La3AlVS7(11-20) surface (P6_3, no. 173), from the bulk band edges; ML-r2SCAN; ionization energy 3.28 eV
Fe8Co3Pt (I4/mmm, no. 139); ML-r2SCAN; room-temperature resistivity 4.35 μΩ-cm